{"compound": "LiGaW2O8", "space_group": "P2/c, No. 13", "system": "Nb_W defect", "method": "ML-r2SCAN with HSE06 band edges", "remark": "further charges may be stable", "transition level above valence band (0/-1) [eV]": 1.1}
{"compound": "LiMnTe2", "space_group": "I-42d, No. 122", "method": "ML-r²SCAN", "bulk modulus [GPa]": 30}
{"compound": "AuGa on a HfSiO4 substrate", "method": "ML-r²SCAN", "remark": "a learned potential made the glass; this method failed a lab check", "effective work function [eV]": 4.4}
{"compound": "GaN with a Hf0.9Al0.1O1.5 overlayer", "method": "ML-r2SCAN with hybrid band edges", "remark": "a learned potential made the glass; this method failed a lab check", "electron barrier [eV]": 1.8}
{"compound": "Tl2Re3S6", "space_group": "C2/c, No. 15", "method": "ML-r²SCAN", "mean electron mass [m_e]": 1.5}
{"compound": "YGa/SiGe(110) contact", "method": "ML-r2SCAN with HSE06 band edges", "remark": "this method failed a lab check", "electron barrier [eV]": 0.6}
{"compound": "Be(0001)/brookite-type TiO2(110) stack", "method": "ML-r2SCAN+rVV10 with HSE06 band edges", "electron barrier [eV]": 0.4}
{"compound": "TlSn2Br5 (103) surface", "space_group": "I4/mcm, No. 140", "system": "from the bulk band edges", "method": "ML-r2SCAN+rVV10", "ionization energy [eV]": 6.3}
{"compound": "Co2Ga5", "space_group": "P63/mmc, No. 194", "system": "Ga_Co + Co_Ga antisite pair, charge: 0", "method": "ML-r²SCAN", "energy to exchange two nearby atoms [eV]": 1.8}
{"compound": "MoAl5 (11-20) surface", "space_group": "P6322, No. 182", "method": "ML-r²SCAN", "work function [eV]": 4.2}
{"compound": "C3N4 (10-11) surface", "space_group": "R-3m, No. 166", "system": "from the bulk band edges", "method": "ML-HSE06", "ionization energy [eV]": 8.6}
{"compound": "In6AsP5", "space_group": "C222", "system": "Dy on In's site", "method": "ML-HSE06", "remark": "further charges may be stable; 4f levels left out", "transition level above valence band (+1/0) [eV]": 0.0}
{"compound": "CrGeO4", "space_group": "Cmmm, No. 65", "method": "ML-PBEsol", "bulk modulus [GPa]": 255}
{"compound": "single-layer HfSe2 supported on TaN(100)", "method": "ML-r2SCAN+rVV10", "unrelaxed work of separation [J/m²]": 1.5}
{"compound": "RhTa2Se6 (100) surface", "space_group": "P42/mnm, No. 136", "method": "ML-r²SCAN", "work function [eV]": 5.4}
{"compound": "C12H14N4O5", "space_group": "P-1", "method": "ML-r2SCAN+rVV10", "estimated band gap [eV]": 2.3}
{"compound": "PdGe17As3", "space_group": "Pm, No. 6", "method": "ML-r²SCAN", "energy of formation [eV/atom]": 0.0}
{"compound": "YP", "space_group": "F-43m, No. 216", "system": "Y_i diffusion, ion charge: 3, path: the easiest", "method": "ML-r2SCAN on a learned potential's paths", "migration barrier [eV]": 1.1}
{"compound": "BiGeTe", "space_group": "P4/nmm, No. 129", "method": "ML-r²SCAN", "shear modulus [GPa]": 13}
{"compound": "CsMnS2", "space_group": "C2/c, No. 15", "method": "ML-r2SCAN+rVV10", "estimated band gap [eV]": 0.7}
{"compound": "Sc4Al16Ge7IrPt4", "space_group": "P4mm, No. 99", "method": "ML-r²SCAN", "estimated band gap [eV]": 0.0}
{"compound": "monolayer MoSe2 on RuO2(110)", "method": "ML-r2SCAN+rVV10 with HSE06 band edges", "remark": "this method failed a lab check", "electron barrier [eV]": 1.4}
{"compound": "Ba2PtBi5", "space_group": "I4mm, No. 107", "method": "ML-r2SCAN+rVV10", "shear modulus [GPa]": 12}
{"compound": "Sr4Ca7In4As10", "space_group": "I4/mcm, No. 140", "system": "Ca_i diffusion, ion charge: 3, path: the easiest", "method": "ML-HSE06 on a learned potential's paths", "migration barrier [eV]": 0.7}